Estimates, from a fitted model

Columns: ML-estimated band gap [electronvolts]; ML-estimated bulk modulus K [GPa]; ML-estimated point of fusion [K]; ML-estimated polycrystalline Young's modulus [GPa]; ML-estimated formation enthalpy [eV/at.]
BaAl2Se4, 4.19 31.9 1500 46.4 -1.6
K₃IrI₆, 1.60 12.6 750 15.0 -1.1
Ca₃CoRhO₅.₉₄Te₀.₀₆, 1.05 136 1600 139 -2.3
Ni₃S₂O₉ [R-3c, no. 167], 4.34 95 1400 141 -1.5
Te8AgSb5 [Fd-3m], 0.30 38.8 760 41.8 -0.13
AlInAg₂Te₄, 1.53 39.4 1100 42.6 -0.37
Cl15K4RbTc2Te, 1.82 15.5 680 18.6 -1.5
Cu₁.₅₅Bi₀.₄₅O, 1.26 62 1100 43.5 -0.61
In6Ge8WO26, 3.86 124 1600 129 -1.9
TlFe0.8Pt0.2S2 [C2/m], 0.81 35.3 990 40.4 -0.47
Y₂Te₄O₁₁, 3.69 60 1300 83 -2.0
NiO0.91F0.09, 3.81 187 2000 211 -1.3
AuAlO3 [Pnma], 2.71 144 1400 198 -1.7
Ba₂MgAg₂S₂O₂, 2.43 66 1600 97 -1.9
Cs₂Tl₀.₂₅Dy₀.₇₅Cl₅, 4.53 13.3 940 17.4 -2.3
CsNO₆Te, 3.47 38.0 810 46.5 -1.0